formula; space group; theory; predicted band gap [eV]
C7H2BrCl2N; P21/c; ML-hybrid DFT (HSE06); 3.72
SrMn(BO3)2; R-3, no. 148; ML-hybrid DFT (HSE06); 3.73
Na3Cr2MoTe6 (sodium chromium molybdenum telluride); C2/m, no. 12; ML-hybrid DFT (HSE06); 0.06
B12H12Cd2N2O16; P-1, no. 2; ML-hybrid DFT (HSE06); 5.84
TlAlHfTe3 (thallium aluminum hafnium telluride); Cmcm, no. 63; ML-hybrid DFT (HSE06); 0.05
Sr3SnO4 (strontium tin oxide); Pmn2_1, no. 31; ML-hybrid DFT (HSE06); 3.09
Sn4GeAs4; P-43m, no. 215; ML-hybrid DFT (HSE06); 0.43
Ag2Fe2Te3S; C2, no. 5; ML-GW (G0W0 from r2SCAN); 0.73
RbPbYCl6 (rubidium lead yttrium chloride); P-31c, no. 163; ML-hybrid DFT (HSE06); 5.63
SrSnTe2 (strontium tin telluride); Cmcm, no. 63; ML-HSE06+D3; 0.46
Rb6Ta3VFe2O16; P-3m1, no. 164; ML-hybrid DFT (HSE06); 2.98
N18H18O5; C2, no. 5; ML-hybrid DFT (HSE06); 4.49
In6Te4PtAu4; P-62m, no. 189; ML-HSE06 with spin-orbit coupling; 0.00
BaSr2ZnO4 (barium strontium zinc oxide); Pc, no. 7; ML-hybrid DFT (HSE06); 4.04
Ga4GeSb2Te; I-42m; ML-HSE06 with spin-orbit coupling; 0.70
Na2MgRh2S6 (sodium magnesium rhodium sulfide); R-3m, no. 166; ML-hybrid DFT (HSE06); 0.49